Surrogate-model predictions for real and hypothetical materials:

formula & space group & case & method & result \\
\hline
Tb2Ir2Ga & C2/c & (001) surface & ML-RPBE & O adsorption energy (RPBE) -1.6 eV \\
KPb3Te4 & Cmmm & (010) surface & ML-RPBE & O adsorption energy (RPBE) 1.7 eV \\
trigonal Sm2Cr2C3 & P-3m1 & (11-20) surface plane & ML-RPBE & RPBE adsorption energy of CO -1.9 eV \\
Li2Ge2AuAl2Si & P-4m2 & (112) surface & ML-RPBE & N adsorption energy (RPBE) -0.2 eV \\
hexagonal palladium monogermanide & P-62m & (10-10) surface plane & ML-RPBE & RPBE adsorption energy of CO -0.3 eV \\
orthorhombic Ca2Zn4HgTe3S4 & Pmc21 & (210) surface plane & ML-RPBE & H adsorption energy (RPBE) 1.0 eV \\
orthorhombic YNi2Ge & Pnma & (001) surface plane & ML-RPBE & S adsorption energy (RPBE) -2.4 eV \\
orthorhombic MgScInSe4 & Imma & (001) surface plane & an ML model of the study of adsorption in HSE06+D4 (starting from r2SCAN's structures) & E_ads(H) from HSE06+D4 0.5 eV \\